# Surrogate-model predictions

Bi6Mo2O18W (Pca21)
functional: ML-r²SCAN
ΘD from the first moment of the phonon DOS: 615 K